{"formula": "Ca₂PdO₄", "sg": "Pbam", "xc": "ML-HSE06", "estimated energy band gap [eV]": 2.37}
{"formula": "C₁₉H₂₄N₄O₃", "sg": "P1", "xc": "ML-HSE06", "estimated energy band gap [eV]": 3.99}